Estimated by a model fitted to DFT

Q: What does ML-predicted r2SCAN+rVV10 give for the hexagonal vanadium aluminum carbide (101̄0)/cubic rubidium iodide (110) interface (remark: this method failed a lab check: work of separation)?
A: The work per unit area to separate the interface into two free surfaces is 0.31 J/m^2.